# Properties predicted by machine learning for materials that may not exist (not calculations)

Compound  Space group  Functional  Result
LaSr2Ag6  P6/mmm  ML-r2SCAN meta-GGA  elastic stiffness C33 47 GPa
MnNiAl₁₂  Amm2  ML-r2SCAN meta-GGA  spin polarization P of the electric current 2 %